Task: estimate the ML-r2SCAN+rVV10 result for ScRbS2 [R-3m, no. 166] (at 300 kelvin).
Answer: median phonon scattering time for heat-carrying modes 6.8 ps

Task: estimate the ML-r²SCAN result for Sn4CaBa3O12 [Pm, no. 6] (at 300 kelvin).
Answer: median phonon scattering time for heat-carrying modes 9.2 ps

Task: estimate the ML-r²SCAN result for BaSb2S4 [Pnma] (at 300 K).
Answer: median phonon scattering time for heat-carrying modes 8.2 ps

Task: estimate the ML-r²SCAN result for InGaSn4P2N8 [R3c] (at 300 K).
Answer: median phonon scattering time for heat-carrying modes 42 ps